Estimated by a model fitted to DFT

Task: estimate the ML-r²SCAN+rVV10 result for a V(100)/SiSe2(010) junction (remark: this method failed a lab check: work of separation).
Answer: interfacial work of separation 2.71 J/m²

Q: What does ML-r²SCAN+rVV10 give for a bcc W(110)/HfGeTe4(010) junction (remark: this method failed a lab check: work of separation)?
A: The interfacial work of separation is 1.85 J/m².